Rh1 S1 Tl4 in C2/m, No. 12 | ML-r²SCAN+rVV10 | K$_0$ 30 GPa
Hf6 Se1 Te2 (10$\bar{1}$0) surface in P$\bar{6}$2m, No. 189 | ML-DFT-r2SCAN | workfunction 3.7 eV
C2 O6 Rb1 Sc1 in P6$_3$/m, No. 176 | ML-DFT-r2SCAN | G 20 GPa
Ba2 Ge1 Sn1 in P2$_1$/m, No. 11 | ML-DFT-r2SCAN | G 20 GPa
Fe1 Li3 O4 in I$\bar{4}$3m, No. 217 | ML-DFT-r2SCAN | enthalpy of formation -1.9 eV per atom
Cu1 Mg1 Mn4 O8 in P1, No. 1, absolute temperature 300 K | ML-r²SCAN+U | monoisotopic lattice thermal conductivity 9 W/mK
C2/m CuAl(001) on Pnma GdScO3(001) | ML-r²SCAN+rVV10 (remark: this method failed a lab check) | interfacial work of separation 1.8 J/m^2
ZnNiSi2O6 in Pbca | ML-r²SCAN+U | enthalpy of formation -2.5 eV per atom
F$\bar{4}$3m YPtSb(110)/P6$_3$/mmc Ru$_2$B$_3$(10$\bar{1}$2) interface | ML-r²SCAN+rVV10 (remark: this method failed a lab check) | interfacial work of separation 2.8 J/m^2
Sb(0001)/Sr-terminated orthorhombic perovskite-structured SrZrO$_3$(010) stack | ML-r²SCAN+rVV10 with HSE06 band edges | Φ$_{Bn}$ 3.3 eV
Bi2 In1 Sb1 Sc4 Te10 in P2$_1$/m, No. 11 | ML-r²SCAN+rVV10 | estimated energy gap 0.3 eV
I4/mmm PbF$_4$(001) covered by Cmcm TiSi$_2$(010) | ML-r²SCAN+rVV10 with HSE06 band edges (remark: this method failed a lab check) | Φ$_{Bn}$ -0.1 eV